Estimated by a model fitted to DFT

Q: What does surrogate HSE06 hybrid DFT give for interstitial F complexed with La on the Hf site (F<sub>i</sub>–La<sub>Hf</sub>) in m-hafnium oxide?
A: The binding energy (positive if they attract) (La_Hf(-1) + F_i(-1) → La_Hf–F_i(-2)) is 0.43 eV.

Q: What does ML-predicted HSE06 hybrid DFT give for F on Si's site next to N on Si's site in 3C-SiC (F-43m)?
A: The binding energy (positive if they attract) (between neutral defects) is 1.96 eV.

Q: What does ML-HSE06 hybrid DFT give for interstitial Na complexed with Mg on the Zr site (Na<sub>i</sub>–Mg<sub>Zr</sub>) in monoclinic zirconia (#14)?
A: The binding energy (positive if they attract) (Mg_Zr(0) + Na_i(+1) → Mg_Zr–Na_i(+1)) is 0.53 eV.

Task: estimate the ML-estimated HSE06 hybrid DFT result for a N monovacancy complexed with Hf on the Ga site (VN–HfGa) in wurtzite gallium nitride.
Answer: binding energy (positive if they attract) (Fermi level at the valence band's top) -1.43 eV